Properties predicted by machine learning for known or invented materials (not simulated directly):

When VIr3(111) [Pm-3m]/InGaSb2(001) [P-4m2] [zincblende (100)] is calculated with ML-r2SCAN+rVV10 with HSE06 band edges (remark: this method failed a lab check), the Ec − EF at the interface is 0.04 eV.
When SrGa12O19 (P6_3mc, #186) is calculated with ML-r2SCAN+U, the αV/3 at 300 K is 7.8 ×10⁻⁶ K⁻¹.
We ran ML-r2SCAN+rVV10 on amorphous P61La27Al12 oxynitride with 41% N (remark: a learned potential made the glass) and found that its Young modulus is 96 GPa.
When C12H13IN2O4 (P2_1, #4) is calculated with ML-r2SCAN+rVV10 (remark: without LO-TO splitting), the highest phonon wavenumber at q = 0 (without LO–TO splitting) is 3333 cm-1.